Rough figures, taken from calculations and perturbed at random

With approximate hybrid DFT (HSE06), we obtain for a complex of substitutional zirconium on the hafnium site and the hafnium vacancy in baddeleyite-type hafnium oxide (remark: Zr_Hf–v_Hf(-4) may not be converged; v_Hf(-4) may not be converged) a pair binding energy (energy cost of separating the pair) for (Zr_{Hf}-V_{Hf})⁴⁻ from Zr_{Hf}⁰ + V_{Hf}⁴⁻ of 0.26 eV.
With approximate hybrid DFT (HSE06), we obtain for a complex of substitutional nitrogen on the sulfur site and substitutional selenium on the sulfur site in 2H-molybdenum disulfide a pair binding energy (energy cost of separating the pair) for neutral pair from neutral constituents of 0.5 eV.
Calculations on a complex of substitutional germanium on the silicon site and substitutional tin on the silicon site in quartz (silica) in P3_221 with approximate hybrid DFT (HSE06) yield a pair binding energy (energy cost of separating the pair) for (Ge_{Si}-Sn_{Si})⁻ from Ge_{Si}⁰ + Sn_{Si}⁻ of 0.1 eV.
With approximate hybrid DFT (HSE06), we obtain for a complex of a substitutional gallium impurity and a substitutional tellurium impurity in diamond cubic silicon in Fd-3m a pair binding energy (energy cost of separating the pair) for (Ga_{Si}-Te_{Si})⁰ from Ga_{Si}⁻ + Te_{Si}⁺ of 0.74 eV.